1. spinel-type ZnGa2O4 (001) with a Rh (001) overlayer: ML-r²SCAN+rVV10 with HSE06 band edges E_c − E_F at the interface 1.39 eV
2. wurtzite-type ZnO (11−20) with a Ni (001) overlayer: ML-r²SCAN+rVV10 with HSE06 band edges E_c − E_F at the interface 0.16 eV
3. β-YF3-type YF3 (010) with an Ir (111) overlayer: ML-r²SCAN+rVV10 with HSE06 band edges E_c − E_F at the interface 4.54 eV
4. rock salt-type LiCl (110) with a CuZn (110) overlayer: ML-r²SCAN+rVV10 with HSE06 band edges E_c − E_F at the interface 4.11 eV
5. Re(0001) on CeO2(111) (fluorite structure): ML-r²SCAN+rVV10 with HSE06 band edges E_c − E_F at the interface 0.75 eV
6. Fe(110) on LaOCl(001) (matlockite structure): ML-r²SCAN+rVV10 with HSE06 band edges E_c − E_F at the interface 1.55 eV
7. C (110) (diamond type) with an AgMg (110) overlayer: ML-r²SCAN+rVV10 with HSE06 band edges E_c − E_F at the interface 4.14 eV
8. Al3Sc(111) on WO3(001) (monoclinic tungsten trioxide structure): ML-r²SCAN+rVV10 with HSE06 band edges E_c − E_F at the interface -0.01 eV
9. zabuyelite-type Li2CO3 (001) with a Pb (111) overlayer: ML-r²SCAN+rVV10 with HSE06 band edges E_c − E_F at the interface 3.43 eV
10. spinel-type MgGa2O4 (001) with a Pt (001) overlayer: ML-r²SCAN+rVV10 with HSE06 band edges E_c − E_F at the interface 2.18 eV
11. rhombohedral trifluoride-type AlF3 (10−10) with a Ba (110) overlayer: ML-r²SCAN+rVV10 with HSE06 band edges E_c − E_F at the interface 1.97 eV
12. molybdite-type MoO3 (100) with an Ag (111) overlayer: ML-r²SCAN+rVV10 with HSE06 band edges E_c − E_F at the interface 0.41 eV
13. B-type pentoxide-type Nb2O5 (111) with an Au (111) overlayer: ML-r²SCAN+rVV10 with HSE06 band edges E_c − E_F at the interface 0.96 eV
14. Ir(111) on MgTiO3(0001) (ilmenite structure): ML-r²SCAN+rVV10 with HSE06 band edges E_c − E_F at the interface 3.01 eV
15. HfO2 (100) (polar orthorhombic hafnia type) with a TiAl (101) overlayer: ML-r²SCAN+rVV10 with HSE06 band edges E_c − E_F at the interface 1.59 eV
16. rock salt-type LiF (110) with a Tl (0001) overlayer: ML-r²SCAN+rVV10 with HSE06 band edges E_c − E_F at the interface 5.68 eV
17. Hf(0001) on ZnAl2O4(001) (spinel structure): ML-r²SCAN+rVV10 with HSE06 band edges E_c − E_F at the interface 1.58 eV
18. orthorhombic perovskite-type LaInO3 (100) with a Tl (0001) overlayer: ML-r²SCAN+rVV10 with HSE06 band edges E_c − E_F at the interface 1.33 eV
19. Ru(0001) on MgF2(101) (rutile structure): ML-r²SCAN+rVV10 with HSE06 band edges E_c − E_F at the interface 3.40 eV
20. thortveitite-type Y2Si2O7 (111) with a Re (0001) overlayer: ML-r²SCAN+rVV10 with HSE06 band edges E_c − E_F at the interface 2.35 eV
21. fluorite-type CaF2 (110) with a Rh (001) overlayer: ML-r²SCAN+rVV10 with HSE06 band edges E_c − E_F at the interface 4.57 eV
22. TiO2 (101) (rutile type) with a Pt3Sn (111) overlayer: ML-r²SCAN+rVV10 with HSE06 band edges E_c − E_F at the interface 0.62 eV
23. Sr-terminated orthorhombic perovskite-type SrZrO3 (101) with a Li (110) overlayer: ML-r²SCAN+rVV10 with HSE06 band edges E_c − E_F at the interface 1.01 eV
24. rock salt-type LiCl (001) with an In (101) overlayer: ML-r²SCAN+rVV10 with HSE06 band edges E_c − E_F at the interface 3.65 eV
25. Mg-terminated cubic perovskite-type KMgF3 (001) with a Tl (0001) overlayer: ML-r²SCAN+rVV10 with HSE06 band edges E_c − E_F at the interface 4.08 eV
26. La-terminated X1 oxyorthosilicate-type La2SiO5 (010) with a TiN (001) overlayer: ML-r²SCAN+rVV10 with HSE06 band edges E_c − E_F at the interface 1.43 eV
27. fluorite-type CaF2 (110) with a Cr (110) overlayer: ML-r²SCAN+rVV10 with HSE06 band edges E_c − E_F at the interface 3.27 eV
28. lithiophosphate-type Li3PO4 (110) with an Al3Sc (111) overlayer: ML-r²SCAN+rVV10 with HSE06 band edges E_c − E_F at the interface 4.00 eV
29. Hf-terminated orthorhombic perovskite-type SrHfO3 (101) with a Zn (0001) overlayer: ML-r²SCAN+rVV10 with HSE06 band edges E_c − E_F at the interface 2.52 eV
30. fluorite-type ThO2 (110) with a Bi (0001) overlayer: ML-r²SCAN+rVV10 with HSE06 band edges E_c − E_F at the interface 4.27 eV
31. wolframite-type MgWO4 (010) with a Pd (001) overlayer: ML-r²SCAN+rVV10 with HSE06 band edges E_c − E_F at the interface 1.27 eV
32. baryte-type BaSO4 (001) with an Os (0001) overlayer: ML-r²SCAN+rVV10 with HSE06 band edges E_c − E_F at the interface 4.29 eV